## Sn₃Ag₃₅Fe₂ in P6̄m2
ML-hybrid DFT (HSE06) results
estimated band-gap energy: 0.00 eV